# Output of a DFT surrogate (not calculations)

formula  symmetry  case  functional  remark  result
Ni5Zn4Si2  P-3m1, No. 164  -  ML-r2SCAN  -  electrical resistivity at 300 K 11.0 μΩ cm
amorphous Al42Ge27In17Co14 oxide  -  -  ML-r²SCAN+rVV10  a learned potential made the glass  formation energy relative to the pure elements -2.36 eV per atom
Hf–B–Al–Zr–O glass (21.1 at.% Hf, 6.3 at.% B, 4.9 at.% Al, 2.8 at.% Zr and 64.8 at.% O)  -  -  ML-r²SCAN+rVV10  a learned potential made the glass  formation energy relative to the pure elements -3.47 eV per atom
Sc15Ti16N32  P-4m2, No. 115  neutral N-site vacancy (VN), N-rich  ML-r2SCAN  -  formation energy 2.74 eV
Zr2Cu2PNO7  P2_12_12, No. 18  -  ML-r2SCAN  -  estimated energy band gap 1.15 eV
Se2PS2  C2/m, No. 12  -  ML-r2SCAN  -  r2SCAN-calculated ε_inf 6.97
Pd5Ge4  R-3, No. 148  -  ML-r2SCAN  -  B0 138 GPa
Cu host with Au solute at T = 500 K  -  -  ML-r2SCAN  -  intergranular segregation free energy -0.33 eV
rhombohedral BaGeF6(01-12)/rhombohedral YOF(0001)  -  -  ML-r²SCAN+rVV10 with HSE06 band edges  -  valence band offset of the film with respect to the substrate -3.11 eV
Na3PtAl2Ge3(10-11)  P-62m, No. 189  -  ML-r2SCAN  -  surface energy per unit area 0.68 J/m²
KS2  I4/mcm  -  ML-r²SCAN+rVV10  -  shear modulus of elasticity 11.5 GPa
Sc3CoRu2As3(100)  Pmm2, No. 25  -  an ML model of the study of adsorption in HSE06+D4 (starting from r²SCAN+rVV10's structures)  -  E_ads(S) from HSE06+D4 -3.11 eV
V2NiSnO6F2  R-3, No. 148  -  ML-r2SCAN  -  average electron effective mass 6.4 m₀
BL Pt2HgS3  -  -  ML-r²SCAN+rVV10  this method failed a lab check  work of adhesion (Wad) 0.520 J/m²
monolayer GaTe on Ag(100)  -  -  ML-r²SCAN+rVV10  -  unrelaxed work of adhesion 0.63 J/m²
Sr8AsC8N7O8F8  C2/c, No. 15  -  ML-r²SCAN and r²SCAN+rVV10  -  clamped-ion dielectric permittivity ε(∞) 2.92
Im-3m Mo(110) on P63/mmc BaNiO3(10-10)  -  -  ML-r²SCAN+rVV10 with HSE06 band edges  this method failed a lab check  electron Schottky barrier 0.57 eV
SrErAl3SiO3N4  P6_3mc, No. 186  -  ML-r2SCAN  -  average electron effective mass 0.44 m₀
rutile-type RuO2(100) grown on hexagonal Nb5N6(10-10)  -  -  ML-r²SCAN+rVV10  this method failed a lab check  ideal work of separation (W_sep) 4.12 J/m²
Ca8CuC2  C2/m, No. 12  -  ML-r2SCAN  -  estimated energy band gap 0.00 eV
AlGaAs2(110) with a C49-TiSi2 overlayer  -  -  ML-r2SCAN  -  interfacial energy γ 1.11 J/m²
Cu3NbBi4  P-43m, No. 215  -  ML-r2SCAN  -  average lattice thermal conductivity κL at 300 K without isotope scattering (Boltzmann transport equation, r2SCAN) 3.07 W/mK
Y11GeW12O48  I212121  -  ML-r²SCAN+U, with HSE06's ε∞  -  static dielectric constant 21.2
Ag host with F solute at T = 650 K  -  -  ML-r2SCAN  -  intergranular segregation free energy -0.61 eV
La4SeO2  R-3m  -  ML-r²SCAN+rVV10  -  B0 66 GPa
GeSbTe glass (atomic ratio Ge:Sb:Te = 34:17:49)  -  -  ML-r²SCAN with HSE06's shift  a learned potential made the glass; this method failed a lab check  estimated band gap energy by the Tauc method 0.41 eV
Al(001)/CaMoO4(112)  -  -  ML-r²SCAN+rVV10 with HSE06 band edges  -  electron Schottky barrier 0.45 eV
Ba2PbSbO6  R-3, No. 148  neutral O-site vacancy (VO), O-rich  ML-r2SCAN  -  formation energy 2.54 eV
tetragonal SrTiN2(001)/antifluorite Na2O(110)  -  -  ML-r²SCAN+rVV10 with HSE06 band edges  -  valence band offset of the film with respect to the substrate 1.99 eV
titanium  P6_3/mmc, No. 194  dilute-limit Pd incorporation  ML-r2SCAN  -  solution energy referenced to the solute's elemental chemical potential -0.73 eV
Fe4CoRh  C2/m, No. 12  Co/Rh site exchange, charge: 0  ML-r2SCAN  -  site-exchange energy for two neighboring atoms -0.02 eV
Mg(0001)/C54-structured TiSi2(111)  -  -  ML-r²SCAN+rVV10  this method failed a lab check  separation work 1.55 J/m²